Surrogate-model predictions for known or invented materials (not first-principles results):

ML-r2SCAN meta-GGA predicts that Sn2ZrS4 (Fd-3m) has a transverse sound speed of 2.00 km/s.

ML-r2SCAN meta-GGA gives Hf4CuGe4 (C2/m) a transverse sound speed of 2.72 km/s.

ML-r2SCAN meta-GGA predicts that NbPt4Zn3 (R-3m) has a transverse sound speed of 1.79 km/s.

ML-r2SCAN meta-GGA gives ZrTi6Al3Sn (P63/mmc) a transverse sound speed of 3.63 km/s.

ML-r2SCAN+U gives NaFeAs2O7 (P-1) a transverse sound speed of 3.12 km/s.

ML-r2SCAN meta-GGA gives ZrNiAuIn (P-3m1) a transverse sound speed of 2.23 km/s.

ML-r2SCAN meta-GGA predicts that Y2NiSi2 (C2/m) has a transverse sound speed of 3.64 km/s.

ML-r2SCAN meta-GGA gives Sm2AgZn3Ga4 (P-4m2) a transverse sound speed of 2.43 km/s.

ML-r2SCAN meta-GGA predicts that Pd3Ge2 (Pmma) has a transverse sound speed of 2.17 km/s.

ML-r2SCAN meta-GGA predicts that RbH2C10O8S4 (P-1) has a transverse sound speed of 1.78 km/s.

ML-r2SCAN meta-GGA predicts that HfPd2Zn (I4/mmm) has a transverse sound speed of 2.11 km/s.

ML-r2SCAN meta-GGA gives Sc3ZrO (R3) a transverse sound speed of 3.26 km/s.